Note: every value here is a machine-learned estimate of the named method's result; none was calculated or measured. Some random noise has been added.

With the estimated r2SCAN functional, the work of separation after relaxation for CuZn(110) on baddeleyite-type HfO2(111) with C at an areal density of 12.3 nm^-2 between them (remark: not checked against measurements) works out to 0.1 J/m².
For Sn occupying one Si site at the boundary between Si(001) and a film of Ca (remark: an idealized interface), the estimated r2SCAN segregation energy per atom (most stable interface position minus a position inside the semiconductor) is -1.9 eV.
With estimated HSE06, the interstitial detachment energy (cost of moving the added interstitial far from the cluster, all species neutral) for the defect in germanium made by adding Na at an interstitial site to the vacancy-centred N2V cluster is about 3.2 eV.
When Cu(001) deposited over F impurities at 8.5e14 cm⁻² on Fe2P-type Pd2Si(11-21) (remark: this method has passed no lab check, and failed one on pairs that react) is treated with estimated r2SCAN+rVV10, the separation energy per unit area (after relaxation, impurity kept on the side that minimizes the energy) is about 1.07 J/m².
Here the interstitial-to-cluster binding energy for a dopant-vacancy complex of composition AsV in germanium with interstitial O attached (remark: all defects neutral) is given by estimated HSE06 as 1.8 eV.
For ScB2(10-11) (aluminium diboride structure) covered first with 11.9 O atoms per square nanometre and then with RuAl(110) (remark: not checked against measurements), the work of separation expected from estimated r2SCAN is 0.58 J/m².
The pairing energy (isolated neutral defects minus neutral pair, positive if bound) that estimated HSE06 assigns to the centre in Hf0.5Zr0.5O2 in hafnia's polar orthorhombic form, with Hf and Zr in alternate (001) planes resulting from the capture of the Li interstitial by a vacant O site is about 0.8 eV.
The estimated r2SCAN data give the separation energy per unit area (after relaxation, impurity kept on the side that minimizes the energy) for RuAl(110) bonded to rhombohedral MoB2-type MoB2(10-14) with 5.3e14 Mg atoms per square centimetre in between (remark: not checked against measurements) as 1.9 J/m².
